ML-r2SCAN meta-GGA predicts that Tl₂SbSe (R-3m) has an intrinsic resistivity at 300 K of 56 μΩ-cm.
ML-r2SCAN meta-GGA gives Ru₂In₅Mg₂Sr (Cm) an intrinsic resistivity at 300 K of 45.3 μΩ-cm.
ML-r2SCAN meta-GGA gives Y2La (C2/c) an intrinsic resistivity at 300 K of 102 μΩ-cm.
ML-r2SCAN meta-GGA predicts that SmNiGa3C (P4/mmm) has an intrinsic resistivity at 300 K of 31.2 μΩ-cm.